Rough figures, taken from calculations and perturbed at random

monoclinic HfO<sub>2</sub>, W on the Hf site adjacent to a vacancy on the O sublattice
functional: approximate HSE
E<sub>bind</sub> (positive means attraction) for W<sub>Hf</sub>′ + V<sub>O</sub><sup>×</sup> → (W<sub>Hf</sub>–V<sub>O</sub>)′: 1.04 eV